Q: What does ML-DFT (r2SCAN) give for HfTaSi2 (hafnium tantalum silicide) [P2_1/m]?
A: The predicted E_gap is 0.00 eV.

Task: estimate the ML-r2SCAN+U result for Ba7Fe8CrAs16O44 [Pm].
Answer: electron band mass 8.5 m_0